# Machine-learning estimates for known or invented materials (not calculations)

We ran ML-r²SCAN on Ag$_4$BiF$_8$ in R-3m and found that its predicted band gap is 0.0 eV.